* In<sub>0.6875</sub>Al<sub>0.0625</sub>Ga<sub>0.25</sub>As/In<sub>0.4375</sub>Al<sub>0.4375</sub>Ga<sub>0.125</sub>As interface on InP(001): ML-HSE06 + spin-orbit coupling predicted E<sub>g</sub>(In<sub>0.6875</sub>Al<sub>0.0625</sub>Ga<sub>0.25</sub>As) 0.58 eV
* CsSnFe (#14): ML-r²SCAN cell volume per atom 34.3 Å^3/atom